- Mg₂SiO₄(100) (Pnma)/HfO₂(111̄) (P2₁/c) stack: ML-r²SCAN+rVV10 with HSE06 band edges hole barrier from Mg₂SiO₄ into HfO₂ -0.18 eV
- Rb₂Se₃(010) (Cmc2₁)/BeS(110) (F4̄3m) stack: ML-r²SCAN+rVV10 with HSE06 band edges hole barrier from Rb₂Se₃ into BeS 1.95 eV